A fitted model's guesses (not simulated directly).

With ML-r²SCAN+rVV10, we obtain for NbGe₂ (101̄0) on TaP (001) (remark: this method failed a lab check) a separation work of 4.25 J m⁻².
With ML-r²SCAN+rVV10, we obtain for RuO₂ (110) on GeSb₂Te₄ (0001) (remark: this method failed a lab check) a separation work of 0.56 J m⁻².
With ML-r²SCAN+rVV10, we obtain for NaCl (100) on Hf (0001) (remark: this method failed a lab check) a separation work of 0.77 J m⁻².
With ML-r²SCAN+rVV10, we obtain for cubic ZrO₂ (110) on LaBO₃ (101) (remark: this method failed a lab check) a separation work of 1.76 J m⁻².
Calculations on LaCd (111) on ScCl₃ (0001) with ML-r²SCAN+rVV10 (remark: this method failed a lab check) yield a separation work of 0.75 J m⁻².
Calculations on SrCu₂O₂ (100) on CrSi₂ (101̄0) with ML-r²SCAN+rVV10 (remark: this method failed a lab check) yield a separation work of 2.45 J m⁻².
With ML-r²SCAN+rVV10, we obtain for Ru (101̄0) on Bi₂TeO₆ (010) (remark: this method failed a lab check) a separation work of 2.59 J m⁻².
With ML-r²SCAN+rVV10, we obtain for Pnnm OsAs2(010) on Pmc21 ScAlN2(010) [wurtzite (10-10)], fit 3 (remark: this method failed a lab check) a separation work of 1.71 J m⁻².
Calculations on Mo₂N (001) on PtCoO₂ (011̄2) with ML-r²SCAN+rVV10 (remark: this method failed a lab check) yield a separation work of 3.07 J m⁻².
With ML-r²SCAN+rVV10, we obtain for BeSe (110) on CaF₂ (110), lattice match 3 (remark: this method failed a lab check) a separation work of 0.95 J m⁻².
Calculations on Fm-3m Co2MnSi(211) on Pnma Ba2Si(001) with ML-r²SCAN+rVV10 (remark: this method failed a lab check) yield a separation work of 1.82 J m⁻².
Calculations on Sr₃SiO₅ (101) on NbGa₃ (001) with ML-r²SCAN+rVV10 (remark: this method failed a lab check) yield a separation work of 1.43 J m⁻².
With ML-r²SCAN+rVV10, we obtain for SrTiO₃ (100) on BeSiN₂ (010) (remark: this method failed a lab check) a separation work of 2.38 J m⁻².
With ML-r²SCAN+rVV10, we obtain for P63/mmc La(0001) on P-6m2 TaN(10-10) (remark: this method failed a lab check) a separation work of 2.76 J m⁻².
With ML-r²SCAN+rVV10, we obtain for Cs₂TeCl₆ (111) on ZrSe₂ (0001) (remark: this method failed a lab check) a separation work of 0.22 J m⁻².
With ML-r²SCAN+rVV10, we obtain for P213 RuSi(100) on Fd-3m Si(100), fit 4 (remark: this method failed a lab check) a separation work of 2.99 J m⁻².